Pb (111)/MoTe2 monolayer contact by ML-r²SCAN+rVV10 with HSE06 band edges (remark: this method failed a lab check) => n-type barrier height 0.44 eV